Estimates for ideal, clean interfaces

compound, method, remark, ideal work of separation [J m⁻²]
orthorhombic Cr3C2(001) grown on cubic IrP3(100), estimated r2SCAN+rVV10, this method failed a lab check: work of separation, 3.89